Task: estimate the ML-r2SCAN result for the (001) surface of Sr3Ge2Y6O16 (space group P-1).
Answer: estimated surface bandgap E_g 3.60 eV